Estimated by a model fitted to DFT

| Compound | Functional | Remark | Work of separation W_sep [J/m2] |
|---|---|---|---|
| Ba (110) on a C54-type TiSi2 (010) substrate | ML-r²SCAN+rVV10 | this method has passed no lab check, and failed one on pairs that react | 1.99 |
| hexagonal Ru (10-10)/thortveitite-type In2Si2O7 (010) stack | ML-r²SCAN+rVV10 | this method failed a lab check: work of separation | 2 |
| TiAl (101) on a B-terminated HfB2 (0001) substrate | ML-r²SCAN+rVV10 | this method has passed no lab check, and failed one on pairs that react | 5.35 |
| tetragonal Ga2AsP (100) [zincblende (110)]/cubic GaP (110) stack | ML-r²SCAN+rVV10 | - | 2.11 |
| rhombohedral LaCuO2 (01-12)/rhombohedral Ba3Nb2O8 (01-12) stack | ML-r²SCAN+rVV10 | - | 1.13 |
| Rh (111) on a VB (111) substrate | ML-r²SCAN+rVV10 | this method has passed no lab check, and failed one on pairs that react | 5.15 |
| hexagonal Tc (10-10)/C15 HfMo2 (110) stack | ML-r²SCAN+rVV10 | - | 5.11 |
| Y (0001) on a W-terminated W2B (001) substrate | ML-r²SCAN+rVV10 | this method has passed no lab check, and failed one on pairs that react | 3.62 |
| L12 ScRh3 (111)/fcc Cu (111) stack | ML-r²SCAN+rVV10 | - | 3.57 |
| tetragonal La2Pd2O5 (100)/cubic TlBr (110) stack | ML-r²SCAN+rVV10 | - | 0.8 |
| Imma NiFe2O4(100) [spinel (110)] on Immm RbO(001) | ML-r²SCAN+rVV10 | - | 0.7 |
| marcasite-type CuSe2 (001)/hexagonal Zn (0001) stack | ML-r²SCAN+rVV10 | - | 0.99 |
| hexagonal PdTe (0001)/tetragonal Nb4N5 (100) stack | ML-r²SCAN+rVV10 | - | 1.9 |
| hexagonal Be (10-11)/orthorhombic KO (111) stack | ML-r²SCAN+rVV10 | this method failed a lab check: work of separation | 0.49 |
| Im-3m Cs(100) on P4/mmm NbIr(110) | ML-r²SCAN+rVV10 | - | 1.09 |
| rhombohedral Bi3Se4 (0001)/cubic MgAg (100) stack | ML-r²SCAN+rVV10 | - | 1.81 |
| bcc Nb (100)/rhombohedral GeTe (11-20) stack | ML-r²SCAN+rVV10 | this method failed a lab check: work of separation | 3.2 |
| Cmc21 WP2(010) on P42/mnm TiO2(110) | ML-r²SCAN+rVV10 | this method failed a lab check: work of separation | 0.52 |
| tetragonal Ti5Si4 (001)/cubic HfC (100) stack | ML-r²SCAN+rVV10 | - | 3.11 |
| Fm-3m La(111) on Pmn21 AgCu2PS4(010) | ML-r²SCAN+rVV10 | this method failed a lab check: work of separation | 3.13 |
| cubic RhSi (110)/tetragonal Zr2Ni (110) stack | ML-r²SCAN+rVV10 | - | 4.16 |
| TiO2 (110) (P4_2/mnm)/rhombohedral RbLaS2 (10-14) stack | ML-r²SCAN+rVV10 | - | 0.58 |
| cubic CuCl (110)/chalcopyrite CaGeN2 (110) stack | ML-r²SCAN+rVV10 | - | 0.93 |
| trigonal NiTe2 (0001)/bcc Nb (100) stack | ML-r²SCAN+rVV10 | - | 2.83 |
| Pnma PtSi(100) on Fm-3m Cu(111) | ML-r²SCAN+rVV10 | - | 3.07 |
| Pm-3m ZrIr3(110) on Pm-3m Ti3AlN(110) | ML-r²SCAN+rVV10 | - | 7.23 |
| fcc Ni (100)/cubic FeNi3 (110) stack | ML-r²SCAN+rVV10 | - | 4.53 |
| bcc W (111)/tetragonal Cs2HgO2 (101) stack | ML-r²SCAN+rVV10 | this method failed a lab check: work of separation | 1.3 |
| V (110) on a TaSi2 (10−11) substrate | ML-r²SCAN+rVV10 | this method has passed no lab check, and failed one on pairs that react | 4.4 |
| rhombohedral RbSmS2 (0001)/rhombohedral RbLaO2 (0001) stack | ML-r²SCAN+rVV10 | - | 0.51 |
| monoclinic Co2Al9 (001)/post-perovskite CaPtO3 (011) stack | ML-r²SCAN+rVV10 | this method failed a lab check: work of separation | 3.41 |
| bcc W (110)/hexagonal WC (11-20) stack | ML-r²SCAN+rVV10 | - | 5.51 |